We used a machine-learned model to estimate what the named method would give for every value below; these are not calculations or measurements. Some random noise has been added.

For the complex binding energy (sum of the two neutral formation energies minus that of the neutral pair) for an added zirconium atom on top of the layer adjacent to carbon substituting for S in single-layer tungsten disulfide, the surrogate DFT-HSE06 value is 4.1 eV.
The surrogate DFT-HSE06 data give the defect-defect binding energy for a complex of an added palladium atom on top of the layer and substitutional silicon on the W site at nearest-neighbour separation in single-layer tungsten diselenide (remark: all defects neutral) as 3.1 eV.
We consider the Bi_{Zn}-Ni_{Zn} complex in zincblende ZnS, for which the surrogate DFT-HSE06 pairing energy for neutral pair from neutral constituents (> 0 is attractive) is 1.68 eV.
Property: E_bind (> 0 is attractive) for neutral pair from neutral constituents; system: the Se_O-Cu_i associate in beta-gallium oxide; surrogate DFT-HSE06 value: about -1.0 eV.
Next is a vacancy on the O sublattice next to a substitutional As impurity at the Si site (VO–AsSi) in zircon (ZrSiO4), where surrogate DFT-HSE06 puts the binding energy (positive if they attract) (between neutral defects) at 3.12 eV.
The table lists the surrogate DFT-HSE06 binding energy Eb (neutral defects, positive means attraction) for a Bi atom occupying an O lattice site next to a vanadium atom occupying a Sn lattice site in α-SnO (P4/nmm, #129) as about 0.7 eV.
The surrogate DFT-HSE06 functional places the binding energy (positive if they attract) (between neutral defects) for Au on Al's site next to Cl on O's site in rhombohedral LaAlO3 (R-3c) at 4.8 eV.
Note that the surrogate DFT-HSE06 binding energy for neutral defects (positive means attraction) for a hydrogen interstitial defect complexed with a lithium interstitial defect in AsGa is about 0.9 eV.
For a system consisting of Ag on N's site next to Mo on Si's site in sinoite (Si2N2O), the surrogate DFT-HSE06 pairing energy (neutral defects, energy released on pairing) is about 2.5 eV.
We report the surrogate DFT-HSE06 Eb (neutral defects, energy cost of separating the pair) for a magnesium atom occupying a gallium lattice site paired with a tungsten atom occupying a gallium lattice site (Mg_Ga–W_Ga) in CuAu-I ordered InGaAs2 (P-4m2, No. 115, modeled as an ordered alloy) as about 0.6 eV.
For boron occupying one W site and the Si_Se substitutional defect on neighbouring sites in single-layer tungsten diselenide, the surrogate DFT-HSE06 pair binding strength (energy by which the neutral pair lies below its separate neutral constituents) is 1.9 eV.
Modelling carbon at a site normally held by S as a nearest neighbour of one nitrogen atom adsorbed on the sheet in single-layer tungsten disulfide (remark: all defects neutral) with surrogate DFT-HSE06, one finds that the binding energy is about 2.84 eV.
For a system consisting of a defect pair of O-site F and H at an interstitial site in o-hafnium(IV) oxide (Pca2₁), the surrogate DFT-HSE06 binding energy (positive if they attract) (between neutral defects) is 0.7 eV.
The value we adopt for the surrogate DFT-HSE06 binding energy Eb for neutral pair from neutral constituents (isolated defects minus complex) of Cl_{i}–Bi_{O} in cassiterite (tin(IV) oxide) is 2.8 eV.
Next is barium replacing lanthanum paired with an aluminum vacancy in rhombohedral AlLaO3 (No. 167), where surrogate DFT-HSE06 puts the binding energy E_b (positive = bound) for neutral defects at about -1.0 eV.
With exchange and correlation described by surrogate DFT-HSE06, the complex binding energy (neutral defects, energy released on pairing) for the complex formed by Fe in an interstitial position and B in an interstitial position in hafnium silicate (I4_1/amd) is 0.79 eV.
Within the surrogate DFT-HSE06 approximation, the binding energy (neutral defects, positive = bound) for a Se–Se defect pair (Se_O–Se_O) in bixbyite indium(III) oxide (#206) takes the value about -0.49 eV.
Property: binding energy (positive if they attract) (between neutral defects); system: Se at the F position paired with an interstitial Au atom in cubic CaF2; surrogate DFT-HSE06 value: 1.52 eV.
